amorphous Ir53Y35Ca12 oxynitride with 20% N; ML-r2SCAN+rVV10 (remark: a learned potential made the glass); formation energy -2.3 eV/atom